Estimates, from a fitted model

Columns: ML-estimated band-gap energy [electron-volts]; ML-estimated melting point [K]
K3.96Na0.04HgI6 = 3.16 676
KGa0.7In0.3S2 = 3.29 1130
KZn2GaO4 = 3.73 1625
Cu2PbOSe = 0.99 1152
Zn0.4Cu0.6O = 1.77 1466
Cu2HgIn2Te5 = 0.66 989
Ba2CaSb2 = 1.30 1494
Li1.3Zn0.5Ge0.7Ga0.5N3 = 3.14 1390
Bi2ZrHfO7 = 2.88 1736
Sr8.007Ge2.043Bi7.949S6Se18 = 0.82 1189
Ag2ZrS3 = 1.53 1216
ErV2LaO8 = 3.45 1923
Ca3Cu2Cl1.4Br0.6O4 = 1.49 1439
Cd2GaAgTe0.12S3.88 = 2.16 1332
Al4As4CdS = 2.22 1696
CaB12 = 0.91 2261
AgIn0.51Al0.49Te2 = 1.52 1060
TlSrF3 = 5.05 1026
Mg6Cd9Te4Se11 = 2.34 1346
Nd4Cu3Ir6Se18 = 0.63 1465
AuBiSnO4 = 2.35 1252
V3SnO8 = 0.94 1682
Sr3Cr2MoO9 = 1.25 2091
Sb0.81Bi0.19SI = 1.73 709
SrHf(VO4)2 = 2.99 1814
Ba0.7Ca0.3MgSF = 3.12 1466
TiSiSe6 = 0.94 954
K6CdTe3.68Se0.32 (P63mc) = 2.46 1073
Sr2MnReO6 = 0.71 1706
KRu0.6Fe1.4P2 = 0.56 1416
Ni0.25Cd0.75Br2 = 3.32 792
PrTl4FeTe9 = 0.30 877